Surrogate-model predictions

At the ML-estimated HSE06 level, the Sc-on-Hf substitution paired with Be at an interstitial site at nearest-neighbour distance in monoclinic HfO2 (remark: shallow levels aren't counted) shows a transition level above valence band (+2/+1) of 0.06 eV.